Q: What does ML-DFT (r2SCAN) give for Cu$_{2}$MoHf intermetallic in No. 123?
A: The lightness (L*) is 78.2.

Q: What does ML-r2SCAN+rVV10 give for ordered Ti$_{3}$SnTe$_{0.5}$Se$_{1.5}$ in No. 12?
A: The lightness (L*) is 73.5.

Q: What does ML-r2SCAN+rVV10 give for PtRhSe₃ in R-3m?
A: The lightness (L*) is 77.0.

Q: What does ML-DFT (r2SCAN) give for the barium cobalt germanide Ba$_{2}$CoGe$_{3}$ in No. 69?
A: The lightness (L*) is 68.1.

Q: What does ML-DFT (r2SCAN) give for the lithium gold silicide Li$_{3}$Au$_{4}$Si$_{4}$ in No. 71?
A: The lightness (L*) is 76.3.

Task: estimate the ML-DFT (r2SCAN) result for CaYPtAg intermetallic in No. 99.
Answer: lightness (L*) 78.4

Q: What does ML-DFT (r2SCAN) give for MgTa$_{5}$Pd$_{6}$ intermetallic in No. 71?
A: The lightness (L*) is 83.1.

Task: estimate the ML-DFT (r2SCAN) result for Y$_{3}$Au$_{4}$Mg$_{2}$ intermetallic in No. 12.
Answer: lightness (L*) 81.2

Q: What does ML-DFT (r2SCAN) give for Ba$_{2}$AlAu$_{4}$Sn$_{3}$ intermetallic in No. 115?
A: The lightness (L*) is 79.3.

Task: estimate the ML-DFT (r2SCAN) result for Sr$_{2}$ZnAl$_{3}$ intermetallic in No. 25.
Answer: lightness (L*) 75.7

Q: What does ML-DFT (r2SCAN) give for Zr2AlRu in P21/m?
A: The lightness (L*) is 77.8.

Task: estimate the ML-DFT (r2SCAN) result for Fe4GaAl5 in Pmmm.
Answer: lightness (L*) 77.3